Surrogate-model predictions

## corundum (Al2O3), Fe replacing an Al atom next to Ge in place of one Al atom
ML-HSE06 results
binding energy (positive if they attract) (Fe_Al(0) + Ge_Al(+1) → Fe_Al–Ge_Al(+1)): 0.04 eV

## wurtzite ZnO, Zn vacancy adjacent to an interstitial Mn atom
surrogate HSE06 results
energy lowering upon pairing, v_Zn(0) + Mn_i(+2) → v_Zn–Mn_i(+2): 4.3 eV

## α-quartz SiO2, interstitial Ge in the -2 charge state
estimated HSE06 results
migration energy: 0.95 eV

## 4H-silicon carbide, complex of Ti substituting for C and vanadium substituting for Si
ML-DFT-HSE06 results
Eb for Ti_C (q = 0) + vanadium_Si (q = -1) → (Ti_C-vanadium_Si) (q = -1) (positive if bound): 0.55 eV

## m-ZrO2, Fe on Zr's site next to W on Zr's site
ML-predicted HSE06 results
remark: shallow levels aren't counted
transition level above valence band (+1/0): 2.88 eV

## 2H-WSe2 [P63/mmc], nearest-neighbor pair of a vacant selenium site and a Sc_W substitution
surrogate HSE06 results
remark: shallow levels aren't counted
thermodynamic charge transition level (0/-1) from the valence band: 0.61 eV

## wurtzite GaN, complex of Br in place of one N atom and Li at a Ga site
ML-HSE06 results
neutral binding energy: 7.06 eV

## zinc-blende SiGe, Zn occupying one Ge site immediately neighbouring one Co atom in an interstitial position, an ordered alloy
ML-predicted HSE06 results
binding energy for Zn_Ge(-2) + Co_i(+1) → Zn_Ge–Co_i(-1): 0.93 eV

## β-Si3N4, Mg on Si's site next to interstitial K
ML-HSE06 results
remark: shallow levels aren't counted
transition level for 0/-1 relative to the VBM: 0.91 eV

## tetragonal SrTiO3, tin atom occupying a strontium site paired with a missing oxygen atom
ML-HSE06 results
binding energy (positive if they attract) (Sn_Sr(0) + v_O(+2) → Sn_Sr–v_O(+2)): 0.23 eV

## β-Ga2O3, nearest-neighbour pair of the Ge_Ga substitutional defect and the Se-on-O substitution
ML-HSE06 results
pair binding energy for a Fermi level at the conduction band's bottom: -0.07 eV

## zinc-blende gallium arsenide, C-for-As substitution next to an interstitial vanadium atom
ML-predicted HSE06 results
E_bind (Fermi level in the middle of the gap, positive if bound): 0.64 eV

## 2H-AlN, substitutional B on the Al sublattice next to a Se_N substitution
surrogate HSE06 results
binding energy (positive if they attract) (B_Al(0) + Se_N(0) + e⁻ → B_Al–Se_N(-1)): 1.75 eV

## Si2N2O [Cmc21], Li replacing a Si atom paired with substitutional Te on the N sublattice
estimated HSE06 results
remark: shallow levels aren't counted
transition level above valence band (-1/-2): 3.05 eV

## Y2O3 [Ia-3], Ni(i)(+1), bixbyite
ML-r2SCAN results
migration barrier: 0.87 eV

## SnO, Mo_int in charge state +2, tetragonal
ML-r2SCAN results
diffusion barrier: 1.06 eV

## Hf0.5Zr0.5O2 in hafnia's polar orthorhombic form, with Hf and Zr in alternate (001) planes, substitutional N on the O site in the first coordination shell of Cd occupying one Zr site
ML-estimated HSE06 results
remark: shallow levels aren't counted
+2/+1 level relative to the VBM: 1.69 eV

## BN [F-43m], Ge_B-O_N complex
ML-predicted HSE06 results
binding energy (attraction positive) for Ge_B(+1) + O_N(+1) → Ge_B–O_N(+2): -1.1 eV

## C [Fd-3m], C-site As with an adjacent C vacancy with charge -1, diamond-cubic
ML-predicted r2SCAN results
migration barrier: 8.46 eV

## NiSi [Pnma], Cl_Si bound to a nearest-neighbour Si vacancy, orthorhombic
surrogate r2SCAN results
rate-limiting migration barrier: 1.74 eV

## zinc-blende GaP, 1NN complex of one I atom in place of a host P atom with Te occupying one P site
ML-predicted HSE06 results
binding energy with the Fermi level at the valence band's top: -0.69 eV

## zinc-blende ZnTe, Mg on the Zn site paired with a Zn vacancy with charge -2
ML-r2SCAN results
rate-limiting migration barrier: 1.28 eV

## crystalline InGaZnO4, with Ga and Zn ordered in rows, Se in interstitial configuration in the -2 charge state
ML-estimated r2SCAN results
migration enthalpy: 1.13 eV

## zinc-blende InP [F-43m], C on P's site next to Ti on In's site
surrogate HSE06 results
binding energy (positive if they attract) (Fermi level at the conduction band's bottom): 0.09 eV

## ZnSe [F-43m], migration of interstitial chromium, zinc-blende, charge +2
ML-estimated r2SCAN results
long-range migration barrier: 0.74 eV

## MgO [Fm-3m], nearest-neighbor pair of Nb on the Mg site and Hf at a Mg site
ML-estimated HSE06 results
remark: shallow levels aren't counted
E(+5/+4) − E_VBM: 1.82 eV

## monoclinic HfO2, single Nb atom replacing Hf next to Te on the O sublattice
ML-estimated HSE06 results
equilibrium binding energy at the host's own trapped hole's level: -1.61 eV

## cuprite Cu2O, oxygen vacancy next to an extra, interstitial beryllium atom
estimated HSE06 results
remark: shallow levels aren't counted
E(+2/+1) − E_VBM: 1.09 eV

## 2H-MoS2 [P63/mmc], As on Mo's site next to Li on Mo's site
ML-predicted HSE06 results
pair binding energy (As_Mo(0) + Li_Mo(-1) → As_Mo–Li_Mo(-1)): 0.95 eV

## Y3Al5O12 [Ia-3d], strontium migration by the interstitial mechanism, garnet, charge +2
surrogate r2SCAN results
migration barrier: 1.03 eV

## BAs, +1 state of interstitially diffusing H, zinc-blende
ML-r2SCAN results
diffusion barrier: 0.59 eV

## bixbyite Sc2O3, interstitial W, q = +6
ML-HSE06 results
migration barrier: 2.8 eV